Estimates from a network trained on simulations (not simulated directly).

Task: estimate the ML-r²SCAN+rVV10 result for amorphous B₀.₃₉Si₀.₃₈Al₀.₂₃O₁.₆₉ (remark: a learned potential made the glass).
Answer: formation energy per atom (E_form) -2.83 eV per atom

Task: estimate the ML-r²SCAN+rVV10 result for amorphous Nb₀.₇₉Sc₀.₁₂Ta₀.₀₉O₂.₃₈ (remark: a learned potential made the glass).
Answer: formation energy per atom (E_form) -2.96 eV per atom

Q: What does ML-r²SCAN+rVV10 give for amorphous hafnium tin zirconium oxynitride (Sn/(Hf+Sn+Zr) = 0.22, Zr/(Hf+Sn+Zr) = 0.07, N/(N+O) = 0.44) (remark: a learned potential made the glass)?
A: The formation energy per atom (E_form) is -2.45 eV per atom.

Q: What does ML-r²SCAN+rVV10 give for amorphous Si₀.₅₂Al₀.₁₈Ba₀.₁₇Y₀.₁₃O₁.₆₇₅ (remark: a learned potential made the glass)?
A: The formation energy per atom (E_form) is -3.23 eV per atom.

Task: estimate the ML-r²SCAN+rVV10 result for amorphous P61Zn29H10 at 2.365 g/cm³ (remark: a learned potential made the glass).
Answer: formation energy per atom (E_form) -0.07 eV per atom

Task: estimate the ML-r²SCAN+rVV10 result for amorphous lead aluminum oxynitride (Al/(Pb+Al) = 0.37, N/(N+O) = 0.27) (remark: a learned potential made the glass).
Answer: formation energy per atom (E_form) -1.73 eV per atom

Q: What does ML-r2SCAN give for amorphous Al₀.₅₅Fe₀.₁₅B₀.₂₁Te₀.₀₉ (remark: a learned potential made the glass)?
A: The formation energy per atom (E_form) is 0.04 eV per atom.

Task: estimate the ML-r2SCAN result for amorphous W₀.₆₈Ni₀.₀₉B₀.₂₃ (remark: a learned potential made the glass).
Answer: formation energy per atom (E_form) 0.15 eV per atom

Q: What does ML-r2SCAN give for amorphous Co73P17B10 (remark: a learned potential made the glass)?
A: The formation energy per atom (E_form) is -0.09 eV per atom.

Task: estimate the ML-r²SCAN+rVV10 result for amorphous hafnium yttrium zirconium silicon oxynitride (Y/(Hf+Y+Zr+Si) = 0.18, Zr/(Hf+Y+Zr+Si) = 0.17, Si/(Hf+Y+Zr+Si) = 0.11, N/(N+O) = 0.49) (remark: a learned potential made the glass).
Answer: formation energy per atom (E_form) -2.65 eV per atom

Task: estimate the ML-r²SCAN+rVV10 result for amorphous La₀.₁₆Sb₀.₃₂Te₀.₅₂ (remark: a learned potential made the glass).
Answer: formation energy per atom (E_form) -0.44 eV per atom

Q: What does ML-r²SCAN+rVV10 give for amorphous Ga13Sb10Te53Se24 (remark: a learned potential made the glass)?
A: The formation energy per atom (E_form) is -0.14 eV per atom.

Q: What does ML-r²SCAN+rVV10 give for amorphous Al₀.₆₇Lu₀.₂₁La₀.₁₂O₁.₅ (remark: a learned potential made the glass)?
A: The formation energy per atom (E_form) is -3.42 eV per atom.

Task: estimate the ML-r²SCAN+rVV10 result for amorphous Ti₀.₅₈Ge₀.₄₂O₂ (remark: a learned potential made the glass).
Answer: formation energy per atom (E_form) -2.62 eV per atom

Task: estimate the ML-r²SCAN+rVV10 result for amorphous Zn₀.₅₉Ba₀.₂₃Si₀.₁₈O₁.₁₈ (remark: a learned potential made the glass).
Answer: formation energy per atom (E_form) -2.30 eV per atom

Q: What does ML-r²SCAN+rVV10 give for amorphous In₀.₄₁Mg₀.₂₆W₀.₂Sn₀.₁₃O₁.₇₃₅ (remark: a learned potential made the glass)?
A: The formation energy per atom (E_form) is -2.15 eV per atom.